Surrogate-model predictions

The Br-on-N substitution next to interstitial Cr in wurtzite GaN was studied in estimated HSE06, where its stabilization energy of the pair in Br_N(+2) + Cr_i(+3) → Br_N–Cr_i(+5) equals -2.26 eV.
Within ML-estimated HSE06, Se in place of one O atom next to Te at an O site in alpha-quartz GeO2 (P3121) is found to have a binding energy (positive if they attract) (Se_O(+1) + Te_O(+1) → Se_O–Te_O(+2)) of 1.17 eV.
The Ru_Ge substitutional defect in the first coordination shell of Sn occupying one Ge site in germanium was studied in estimated HSE06, where its pair binding energy for a Fermi level at mid-gap equals 0.1 eV.
W on Al's site next to interstitial N in wurtzite AlN was studied in ML-predicted HSE06, where its defect-pair binding energy for W_Al(+1) + N_i(0) → W_Al–N_i(+1) equals 2.49 eV.
Within surrogate HSE06, a nearest-neighbor pair of Zr in place of one Y atom and Y on the O site in bixbyite Y2O3 is found to have a fixed-charge binding energy (q = +1) of 0.94 eV.
The first-neighbour pair formed by the Co interstitial and the Hf_Al substitutional defect in alpha-Al2O3 (R-3c) was studied in ML-estimated HSE06, where its binding energy for E_F pinned at the conduction band's bottom equals 1.4 eV.
Within ML-predicted HSE06, Zr at a site normally held by W and Zr on the W sublattice side by side in 2H-WS2 (P63/mmc) is found to have a fixed-charge binding energy (q = -3) of -0.78 eV.
Within estimated HSE06, Ti in place of one Ga atom next to W on the Ga site in beta-Ga2O3 (C2/m) is found to have a charge-conserving binding energy for Ti_Ga(+1) + W_Ga(+2) → Ti_Ga–W_Ga(+3) of -0.68 eV.
Within ML-predicted HSE06, interstitial H with Cu at an interstitial site as its nearest neighbour in silicon is found to have a binding energy (positive if they attract) (Cu_i(+1) + H_i(-1) → Cu_i–H_i(0)) of 1.29 eV.
Within ML-predicted HSE06, B on the Si sublattice and Te on the O sublattice on neighbouring sites in zircon-type ZrSiO4 is found to have an equilibrium binding energy at mid-gap of 1.04 eV.
Within ML-predicted HSE06, a complex of a C vacancy and an extra, interstitial F atom in 3C-SiC (F-43m) is found to have a binding energy (positive if they attract) (v_C(+1) + F_i(-1) → v_C–F_i(0)) of 2.36 eV.
Within surrogate HSE06, Be replacing a Ga atom next to Sb at a Ga site in zinc-blende GaP (F-43m) is found to have a binding energy (positive if they attract) (Fermi level at the conduction band's bottom) of 0.19 eV.